## W₉MgO₂₄ (R3, No. 146)
ML-HSE06 results
predicted band-gap energy: 1.22 eV